Crystal  Symmetry  Method  Result
Mg$_3$Ga$_3$N$_5$  P$\bar{1}$, No. 2  ML-r2SCAN  mean linear thermal expansion at 300 K 7.1 ppm/K
MnNbC$_2$  I4$_1$/amd, No. 141  ML-r²SCAN, quasi-harmonic to first order  mean linear thermal expansion at 300 K by r2SCAN 7.1 10⁻⁶/K
nickel orthotitanate  Fd$\bar{3}$m, No. 227  ML-r²SCAN, quasi-harmonic to first order  mean linear thermal expansion at 300 K by r2SCAN 5.9 10⁻⁶/K
yttrium oxychloride  Pnma, No. 62  ML-r2SCAN  mean linear thermal expansion at 300 K 13.0 ppm/K